ML estimates for known or invented materials.

Within ML-DFT (r2SCAN), a La10Sb9Y5(10-2) slab [#3] is found to have a vacuum work function of 3.00 eV. Within ML-DFT (r2SCAN), glassy MgO/Y2O3-doped SiO2 (8.6 mol% MgO and 8.1 mol% Y2O3) (remark: a learned potential made the glass) is found to have an estimated band gap including tail states of 4.73 eV. Within ML-hybrid DFT (HSE06), a Cs3NaO8W2(10-10) slab [#146] (from the bulk band edges) is found to have an ionization potential (IP) of 6.71 eV. double-layer SnBr4O12 was studied in ML-r2SCAN+rVV10 (remark: this method failed a lab check), where its separation energy per unit area equals 0.456 J m⁻². Within ML-r2SCAN+rVV10, CaMn3S4 [#123] (temp. 300 K) is found to have a κL (isotopically pure) of 3.05 W m-1 K-1. An O(As) center in As4CdGa4Se [#160] (at the chemical potential limit most favorable to the defect) was studied in ML-r2SCAN with HSE06 band edges (remark: further charges may be stable), where its E_form (EF at midgap) equals 1.90 eV. an AgFe2O6V(010) slab [#14] (from the bulk band edges) was studied in ML-r2SCAN+U, where its ionization potential (IP) equals 6.46 eV. glassy Te46As41Sb13 was studied in ML-r2SCAN+rVV10 (remark: a learned potential made the glass), where its ΔEf equals 0.10 eV atom⁻¹. Within ML-DFT (r2SCAN), Bi5MnZr3 [#193] is found to have a bulk elastic modulus of 74 GPa. a film of MgPd (100) on Ba2OTe (001), fit 2 was studied in ML-r2SCAN+rVV10 with HSE06 band edges (remark: this method failed a lab check), where its Schottky barrier to the conduction band equals 0.47 eV. Within ML-DFT (r2SCAN), glassy Al2O3-Ta2O5-HfO2 (21 mol% Ta2O5 and 9.5 mol% HfO2, balance Al2O3) (remark: a learned potential made the glass) is found to have an ε(0) of 11.2. Within ML-DFT (r2SCAN), K solute in Ag at 500 K is found to have a grain-boundary segregation free energy ΔG_seg of -0.86 eV.